Surrogate-model predictions

Q: What does ML-estimated HSE give for H(i)–Ge(i) in zinc-blende GeSi (ordered arrangement of the alloy atoms) (remark: shallow levels aren't counted)?
A: The transition level above valence band (+1/0) is 0.78 eV.